Q: What does ML-r2SCAN+rVV10 with HSE06 band edges give for the KErS2 (0001)/Li3P (0001) heterointerface (remark: 4f levels left out)?
A: The valence band offset (KErS2 relative to Li3P) is -1.7 eV.

Q: What does ML-DD-RSH-CAM give for Zn on In's site in InGa2Sb3 [Cc] (remark: further charges may be stable)?
A: The (0/-) level relative to the valence band maximum is 0.0 eV.

Task: estimate the ML-r2SCAN result for the FeNi5(113) surface [Cmmm, #65].
Answer: E_surf 2.4 J/m2

Task: estimate the ML-r2SCAN+rVV10 result for CrI3 in bilayer form (remark: this method failed a lab check).
Answer: work of adhesion 0.21 J/m2

Q: What does ML-r2SCAN give for La6Y2Fe20P3 [P-4m2, #115]?
A: The bulk elastic modulus is 87 GPa.

Task: estimate the ML-DD-RSH-CAM result for In on P's site in Ca3In2P4 [C2/c] (remark: further charges may be stable).
Answer: (+/0) level relative to the valence band maximum 0.5 eV

Task: estimate the ML-r2SCAN+rVV10 result for FeGa3 (111) grown on SiO2 (001) [P4_12_12] (remark: this method failed a lab check).
Answer: interfacial work of separation 1.8 J/m2

Q: What does ML-r2SCAN give for Ti3MoC5 [P2_1/m, #11]?
A: The E_form is -0.6 eV atom⁻¹.

Q: What does ML-r2SCAN+rVV10 give for the Al5GaHgPdPt3Pb7(112) surface [Cm, #8]?
A: The E_surf is 0.8 J/m2.

Q: What does ML-r2SCAN give for Hf6RhSe2 [P-62m, #189]?
A: The intraband plasma frequency is 3.5 eV.

Task: estimate the ML-r2SCAN result for NiRh6Ir2 [P-1].
Answer: E_form 0.0 eV atom⁻¹

Q: What does ML-r2SCAN with hybrid band edges give for a Ti0.8B0.2O1.9 gate dielectric on 4H-SiC (remark: a learned potential made the glass; this method failed a lab check)?
A: The CBO (Ti0.8B0.2O1.9 relative to 4H-SiC) is -0.2 eV.

Task: estimate the ML-r2SCAN result for LuScCS [R3m, #160].
Answer: shear modulus 95 GPa

Q: What does ML-r2SCAN give for LaIr5/InAs (110)?
A: The interface energy is -0.4 J/m2.

Q: What does ML-r2SCAN with hybrid band edges give for amorphous Ta0.9Al0.1O2.4 on 4H-SiC (remark: a learned potential made the glass; this method failed a lab check)?
A: The CBO (Ta0.9Al0.1O2.4 relative to 4H-SiC) is 0.3 eV.

Q: What does ML-r2SCAN give for the (110) surface of Ca3CdAl8O16 [P1]?
A: The E_surf is 1.4 J/m2.

Q: What does ML-r2SCAN give for HoHf18SiGe3Mo [P4/nmm, #129]?
A: The E_form is -0.3 eV atom⁻¹.

Q: What does ML-r2SCAN+U give for BiNi2BV2O10 [P21/m]?
A: The predicted energy gap is 2.9 eV.

Q: What does ML-r2SCAN+U give for YMg30NiO32 [P4/mmm, #123]?
A: The shear modulus is 123 GPa.

Q: What does ML-r2SCAN give for amorphous Hf63Al17Zr16Nb4 oxide (remark: a learned potential made the glass)?
A: The static relative permittivity is 19.

Task: estimate the ML-r2SCAN with HSE06 band edges result for a native K interstitial in KLi3S2 [P-3m1, #164] (defect formation energy minimized over growth conditions) (remark: further charges may be stable).
Answer: defect formation energy E^f for a mid-gap Fermi level 1.5 eV

Q: What does ML-r2SCAN give for Ti4Co4Rh [C2/m]?
A: The intraband plasma frequency is 2.6 eV.

Q: What does ML-r2SCAN give for dilute-limit Si incorporation in cobalt [P6_3/mmc, #194]?
A: The ΔH_sol (elemental solute reference) is -1.0 eV.

Task: estimate the ML-r2SCAN result for ScTi16Sn2C [Cmcm, #63].
Answer: electrical resistivity at 300 K 185 μΩ·cm